# Values estimated by a neural network

| compound | space group | system | theory | result |
|---|---|---|---|---|
| Y18Al5Co3Pd10 intermetallic | Ibam | - | ML-r2SCAN | spectral extent of optical hyperbolicity 0.000 eV |
| Cs9MnMo2H24 | P1 | - | ML-r2SCAN | energy separation to the next conduction band of the same spin 0.27 eV |
| LaNi3SiB | Cmcm | - | ML-r2SCAN | imaginary part of the dielectric constant due to interband transitions at 3 eV 10.6 |
| Ca3Zn2Co3Ge5 | C2/m | - | ML-r2SCAN | elastic modulus c12 43 GPa |
| K4AuICl2 | P2/m | - | ML-HSE06 | estimated smallest direct gap 3.97 eV |
| rubidium thallium oxide RbTlO2 | R-3m | temp. 300 K | ML-r2SCAN | lattice thermal conductivity κL for 100 nm grains 3.11 W m-1 K-1 |
| rubidium uranium niobium oxide RbUNbO6 | Imma | - | ML-r2SCAN | highest Γ-point LO phonon wavenumber 891 cm⁻¹ |
| gold gallium oxide AuGa3O6 | P-1 | - | ML-r²SCAN shifted to the HSE06 gap | optical birefringence at 589 nm 0.31 |